Estimates for ideal, clean interfaces

Mo(111) [Im-3m] on top of K2O(111) [Fm-3m] was studied in ML-estimated r2SCAN+rVV10 (remark: this method failed a lab check: work of separation), where its work of interfacial separation equals 1.91 J/m^2.
CrO2(110) [P42/mnm] on top of MnO2(110) [P42/mnm] was studied in ML-estimated r2SCAN+rVV10 (remark: this method failed a lab check: work of separation), where its work of interfacial separation equals 2.72 J/m^2.
Pm-3m FeRh(100) on Fd-3m NdMg2(100) was studied in ML-estimated r2SCAN+rVV10, where its work of interfacial separation equals 3.15 J/m^2.
Ti5Si4(001) [P41212] on top of RuGe(100) [P213] was studied in ML-estimated r2SCAN+rVV10 (remark: this method failed a lab check: work of separation), where its work of interfacial separation equals 3.97 J/m^2.